Machine-learning estimates (not first-principles results)

Task: estimate the ML-r2SCAN with hybrid band edges result for amorphous Hf0.7Nb0.3O1.84N0.2 on Si (remark: a learned potential made the glass; this method failed a lab check).
Answer: CBO (Hf0.7Nb0.3O1.84N0.2 relative to Si) 0.53 eV